Estimated by a model fitted to DFT

At the ML-estimated r2SCAN+rVV10 level, the Na (110)/HfN (001) interface (remark: this method has passed no lab check, and failed one on pairs that react) shows a work of separation of 0.81 J/m².
According to ML-estimated r2SCAN+rVV10, Pnnm CrB4(100) on Cmce CoGe2(111) has a work of separation of 3.75 J/m².